Values estimated by a neural network for possibly hypothetical materials (not calculations)

With ML-r2SCAN+rVV10, we obtain for glassy Y–B–Ge–O (34.8 at.% Y, 2.4 at.% B, 2.4 at.% Ge and 60.5 at.% O) (remark: a learned potential made the glass) a formation energy of -3.63 eV/atom.
Calculations on glassy Al–Si–Y–O–N (27.2 at.% Al, 12.5 at.% Si, 3.5 at.% Y, 28.4 at.% O and 28.4 at.% N) with ML-r2SCAN+rVV10 (remark: a learned potential made the glass) yield a formation energy of -2.21 eV/atom.
With ML-r2SCAN+rVV10, we obtain for glassy Si–Sr–O (25.4 at.% Si, 11.9 at.% Sr and 62.7 at.% O) (remark: a learned potential made the glass) a formation energy of -3.12 eV/atom.
With ML-r2SCAN+rVV10, we obtain for glassy Ti–Zn–Ta–O (24.8 at.% Ti, 5.5 at.% Zn, 4.1 at.% Ta and 65.5 at.% O) (remark: a learned potential made the glass) a formation energy of -3.08 eV/atom.
Calculations on amorphous As32Cu37Te12Se19 with ML-r2SCAN+rVV10 (remark: a learned potential made the glass) yield a formation energy of 0.02 eV/atom.
With ML-r2SCAN+rVV10, we obtain for glassy Pb–Ca–Si–O–N (31.2 at.% Pb, 15.9 at.% Ca, 5.8 at.% Si, 23.5 at.% O and 23.5 at.% N) (remark: a learned potential made the glass) a formation energy of -1.35 eV/atom.
Calculations on glassy CoSiB (atomic ratio Co:Si:B = 48:7:45) with ML-r2SCAN meta-GGA (remark: a learned potential made the glass) yield a formation energy of -0.07 eV/atom.
Calculations on glassy SbTeSe (atomic ratio Sb:Te:Se = 31:39:30) with ML-r2SCAN+rVV10 (remark: a learned potential made the glass) yield a formation energy of -0.06 eV/atom.
With ML-r2SCAN+rVV10, we obtain for glassy SiTe (atomic ratio Si:Te = 58:42) (remark: a learned potential made the glass) a formation energy of 0.09 eV/atom.
With ML-r2SCAN+rVV10, we obtain for melt-quenched amorphous TiSnSb (atomic ratio Ti:Sn:Sb = 61:34:5) (remark: a learned potential made the glass) a formation energy of -0.15 eV/atom.
With ML-r2SCAN+rVV10, we obtain for glassy Al–Ti–Si–O (32.6 at.% Al, 4.3 at.% Ti, 1.9 at.% Si and 61.2 at.% O) (remark: a learned potential made the glass) a formation energy of -3.22 eV/atom.
With ML-r2SCAN+rVV10, we obtain for glassy BiSiSeS (atomic ratio Bi:Si:Se:S = 39:33:7:21) (remark: a learned potential made the glass) a formation energy of -0.11 eV/atom.
Calculations on amorphous Zr61Y39 oxide with ML-r2SCAN+rVV10 (remark: a learned potential made the glass) yield a formation energy of -3.75 eV/atom.
Calculations on glassy SiC0.111 (density 2.324 g/cm³) with ML-r2SCAN+rVV10 (remark: a learned potential made the glass) yield a formation energy of 0.28 eV/atom.
With ML-r2SCAN meta-GGA, we obtain for melt-quenched amorphous MoTiSi (atomic ratio Mo:Ti:Si = 66:19:15) (remark: a learned potential made the glass) a formation energy of 0.00 eV/atom.
With ML-r2SCAN+rVV10, we obtain for amorphous Pd57Sr19Na18Y6 oxide (remark: a learned potential made the glass) a formation energy of -1.57 eV/atom.
Calculations on glassy SbSe (atomic ratio Sb:Se = 4:96) with ML-r2SCAN+rVV10 (remark: a learned potential made the glass) yield a formation energy of 0.08 eV/atom.
With ML-r2SCAN+rVV10, we obtain for glassy La–B–P–O (17 at.% La, 12.2 at.% B, 7.7 at.% P and 63.1 at.% O) (remark: a learned potential made the glass) a formation energy of -3.20 eV/atom.
Calculations on amorphous Hf47Ti45H8 at 2.268 g/cm³ with ML-r2SCAN+rVV10 (remark: a learned potential made the glass) yield a formation energy of 0.12 eV/atom.
Calculations on melt-quenched amorphous CoSi (atomic ratio Co:Si = 78:22) with ML-r2SCAN meta-GGA (remark: a learned potential made the glass) yield a formation energy of -0.08 eV/atom.
With ML-r2SCAN+rVV10, we obtain for glassy SiC:H (66 at.% Si, 14 at.% C and 20 at.% H, density 2.588 g/cm³) (remark: a learned potential made the glass) a formation energy of 0.23 eV/atom.
Calculations on amorphous Si59Ni41 oxynitride with 17% N with ML-r2SCAN+rVV10 (remark: a learned potential made the glass) yield a formation energy of -2.23 eV/atom.
With ML-r2SCAN+rVV10, we obtain for glassy Ba–Nb–O (22.6 at.% Ba, 15.7 at.% Nb and 61.8 at.% O) (remark: a learned potential made the glass) a formation energy of -3.12 eV/atom.
Calculations on amorphous Co45Ta13Fe10B32 alloy (at.%) with ML-r2SCAN meta-GGA (remark: a learned potential made the glass) yield a formation energy of -0.10 eV/atom.
With ML-r2SCAN+rVV10, we obtain for glassy Ta–Ti–O (19.8 at.% Ta, 10.2 at.% Ti and 70 at.% O) (remark: a learned potential made the glass) a formation energy of -3.11 eV/atom.
With ML-r2SCAN meta-GGA, we obtain for glassy TaTiN (atomic ratio Ta:Ti:N = 53:22:25) (remark: a learned potential made the glass) a formation energy of -0.59 eV/atom.
Calculations on glassy ZnSiTe (atomic ratio Zn:Si:Te = 20:49:31) with ML-r2SCAN+rVV10 (remark: a learned potential made the glass) yield a formation energy of 0.01 eV/atom.
Calculations on amorphous Fe84P8Ta8 with ML-r2SCAN meta-GGA (remark: a learned potential made the glass) yield a formation energy of 0.03 eV/atom.
Calculations on amorphous Si75Mo23Hf2 oxide with ML-r2SCAN+rVV10 (remark: a learned potential made the glass) yield a formation energy of -2.81 eV/atom.
Calculations on amorphous Nb90Ge10 oxide with ML-r2SCAN+rVV10 (remark: a learned potential made the glass) yield a formation energy of -2.74 eV/atom.
With ML-r2SCAN+rVV10, we obtain for amorphous Al48Co37Li15 oxide (remark: a learned potential made the glass) a formation energy of -2.60 eV/atom.
Calculations on glassy CuBH (atomic ratio Cu:B:H = 36:35:29, density 2.405 g/cm³) with ML-r2SCAN+rVV10 (remark: a learned potential made the glass) yield a formation energy of 0.25 eV/atom.